Machine-learning estimates, not calculations

Calculations on Ti replacing a Zn atom beside Cu in place of one Zn atom in wurtzite ZnO with surrogate HSE06 (remark: shallow levels aren't counted) yield a transition level above valence band (+2/+1) of 1.84 eV. With ML-estimated HSE06, we obtain for one Si atom in place of a host Ga atom and a single Se atom replacing O side by side in β-Ga2O3 a complex binding energy for total charge +1 of -0.31 eV. With ML-predicted HSE06, we obtain for a complex of Zr in place of one C atom and a Fe_i interstitial in 4H-SiC (space group P63mc) a complex binding energy with E_F at the valence band's top of -0.28 eV. With ML-estimated HSE06, we obtain for the Bi_Ge-V_Ge pair in germanium (remark: shallow levels aren't counted) a thermodynamic charge transition level (-1/-2) from the valence band of 0.42 eV.